Estimated by a model fitted to DFT

Within ML-r2SCAN+rVV10, a tetragonal iron platinum (100)/hexagonal yttrium disilicide (10-11) junction is found to have a work of separation per unit area of 3.6 J m-2.
an orthorhombic molybdenum diphosphide (111)/cubic lithium(110) junction was studied in ML-r2SCAN+rVV10, where its work of separation per unit area equals 2.1 J m-2.
Within ML-r2SCAN+rVV10, a hexagonal trititanium aluminide (0001)/cubic strontium chloride (111) junction (remark: this method failed a lab check: work of separation) is found to have a work of separation per unit area of 0.7 J m-2.
a tetragonal barium hydride bromide (001)/cubic cadmium fluoride (111) junction was studied in ML-r2SCAN+rVV10, where its work of separation per unit area equals 0.5 J m-2.
Within ML-r2SCAN+rVV10, a cubic ZrW2(100)/orthorhombic Pd7Se4(010) junction is found to have a work of separation per unit area of 4.6 J m-2.
Within ML-r2SCAN+rVV10, a hexagonal praseodymium(0001)/hexagonal manganese telluride (10-12) junction (remark: this method failed a lab check: work of separation) is found to have a work of separation per unit area of 1.5 J m-2.
a titanium disilicide (010) [Cmcm]/cubic YPt3(100) junction was studied in ML-r2SCAN+rVV10, where its work of separation per unit area equals 4.7 J m-2.
a rhombohedral cadmium chloride (0001)/hexagonal gallium nitride (0001)A junction was studied in ML-r2SCAN+rVV10, where its work of separation per unit area equals 0.5 J m-2.
a hexagonal aluminum nitride (0001)A/rhombohedral boron subphosphide (0001) junction was studied in ML-r2SCAN+rVV10, where its work of separation per unit area equals 5.2 J m-2.
Within ML-r2SCAN+rVV10, P63/m Nb3S4(11-20) on Pm-3m CoGa(110) is found to have a work of separation per unit area of 1.2 J m-2.
Within ML-r2SCAN+rVV10, P-6m2 ZrTe(10-10) on Pm-3m BaSnO3(100) (remark: this method failed a lab check: work of separation) is found to have a work of separation per unit area of 0.5 J m-2.
zirconium(0001) on hafnium germanate (112) was studied in ML-r2SCAN+rVV10 (remark: this method failed a lab check: a work of adhesion's change between two substrates), where its interface separation energy equals 3.5 J m-2.
Within ML-r2SCAN+rVV10, a monoclinic tantalum diarsenide (10-1)/orthorhombic BaPd(010) junction is found to have a work of separation per unit area of 1.5 J m-2.
a monoclinic tantalum diantimonide (20-1)/trigonal ditantalum nitride (11-2-1) junction was studied in ML-r2SCAN+rVV10, where its work of separation per unit area equals 2.6 J m-2.
Within ML-r2SCAN+rVV10, a tetragonal Nb5Ge3(110)/cubic YAg(110) junction is found to have a work of separation per unit area of 2.8 J m-2.
Within ML-r2SCAN+rVV10, F-43m InSb(100) on Pnnm CaBr2(010) is found to have a work of separation per unit area of 0.2 J m-2.
Within ML-r2SCAN+rVV10, a cubic SrTl(111)/cubic iridium(111) junction is found to have a work of separation per unit area of 2.9 J m-2.
Within ML-r2SCAN+rVV10, Ce(111) on Si2N2O(010) (sinoite structure) (remark: this method failed its lab check) is found to have an interface separation energy of 2.7 J m-2.
a cubic YZn(110)/trigonal palladium ditelluride (0001) junction was studied in ML-r2SCAN+rVV10, where its work of separation per unit area equals 2.2 J m-2.
Within ML-r2SCAN+rVV10, P-3m1 BaMg2Bi2(0001) on Cmm2 V2MoO8(010) is found to have a work of separation per unit area of 1.7 J m-2.
a rhombohedral Bi4Se3(0001)/hexagonal vanadium aluminum carbide (0001) junction was studied in ML-r2SCAN+rVV10, where its work of separation per unit area equals 2.7 J m-2.
a hexagonal Ti2AlN(10-10)/orthorhombic niobium monoboride (010) junction was studied in ML-r2SCAN+rVV10, where its work of separation per unit area equals 2.5 J m-2.
Within ML-r2SCAN+rVV10, a rhombohedral LaCuO3(01-12)/cubic nickel(100) junction is found to have a work of separation per unit area of 3.8 J m-2.
sodium(110) on yttrium phosphate (100) was studied in ML-r2SCAN+rVV10 (remark: this method failed a lab check: a work of adhesion's change between two substrates), where its interface separation energy equals 0.7 J m-2.
Within ML-r2SCAN+rVV10, a cubic lithium iodide (100)/tetragonal praseodymium oxybromide (001) junction is found to have a work of separation per unit area of 0.4 J m-2.
a cubic gallium antimonide (110)/tetragonal AlInAs2(100) [zincblende (110)] junction was studied in ML-r2SCAN+rVV10, where its work of separation per unit area equals 1.6 J m-2.
Within ML-r2SCAN+rVV10, an orthorhombic silicon disulfide (010)/cubic aluminum phosphide (110) junction is found to have a work of separation per unit area of 0.2 J m-2.
Within ML-r2SCAN+rVV10, a monoclinic gallium oxide (100)/rhombohedral Ba2BiSbO6(01-12) junction is found to have a work of separation per unit area of 1.1 J m-2.
Within ML-r2SCAN+rVV10, an orthorhombic Ag3Sn(100)/orthorhombic AlInN2(100) [wurtzite (11-20)] junction (remark: this method failed a lab check: work of separation) is found to have a work of separation per unit area of 1.7 J m-2.
a cubic LuRh2(100)/cubic potassium(110) junction was studied in ML-r2SCAN+rVV10, where its work of separation per unit area equals 1.2 J m-2.
a cubic LaRh2(100)/hexagonal molybdenum phosphide (0001) junction was studied in ML-r2SCAN+rVV10, where its work of separation per unit area equals 4 J m-2.
CuPd(110) on osmium diboride (110) was studied in ML-r2SCAN+rVV10 (remark: this method has passed no lab check, and failed one on pairs that react), where its interface separation energy equals 3.6 J m-2.